# ML estimates for real and hypothetical materials

crystal  symmetry  theory  spin polarisation of current [%]
Bi4Ag3Mn2Hf9  #164  ML-r2SCAN  7